Estimated by a model fitted to DFT

With surrogate r2SCAN+rVV10, we obtain for PdHg(101) (P4/mmm) on Mo2GaC(0001) (P63/mmc) a W_sep of 3.42 J/m².
Calculations on P63/mmc Cd(0001) on R-3m CsICl2(11-20) with surrogate r2SCAN+rVV10 (remark: this method failed a lab check: work of separation) yield a W_sep of 0.29 J/m².
Calculations on NbP(001) (I41md) on TiSi2(111) (Fddd) with surrogate r2SCAN+rVV10 yield a W_sep of 3.64 J/m².
Calculations on Zr(10-11) (P63/mmc) on SrAgP(10-10) (P63/mmc) with surrogate r2SCAN+rVV10 (remark: this method failed a lab check: work of separation) yield a W_sep of 2.14 J/m².
With surrogate r2SCAN+rVV10, we obtain for MoSi2(110) (I4/mmm) on Pt(111) (Fm-3m) a W_sep of 4.51 J/m².
With surrogate r2SCAN+rVV10, we obtain for Ta4N5(100) (I4/m) on Al(100) (Fm-3m) a W_sep of 1.91 J/m².
Calculations on Nb2AlC(0001) (P63/mmc) on Al(110) (Fm-3m) with surrogate r2SCAN+rVV10 yield a W_sep of 3.71 J/m².
With surrogate r2SCAN+rVV10, we obtain for Cu(100) (Fm-3m) on W(100) (Pm-3n) a W_sep of 4.7 J/m².
With surrogate r2SCAN+rVV10, we obtain for PdAs2(111) (Pa-3) on Ga2O3(0001) (R-3c) (remark: this method failed a lab check: work of separation) a W_sep of 1.18 J/m².
With surrogate r2SCAN+rVV10, we obtain for V2AlC(10-10) (P63/mmc) on Cu2GeTe3(010) (Imm2) a W_sep of 1.08 J/m².
With surrogate r2SCAN+rVV10, we obtain for Ti3AlC(110) (Pm-3m) on NiAs(10-10) (P63/mmc) a W_sep of 4.16 J/m².
Calculations on CdSiAs2(110) (I-42d) on Sr2Sn(001) (Pnma) with surrogate r2SCAN+rVV10 yield a W_sep of 1.14 J/m².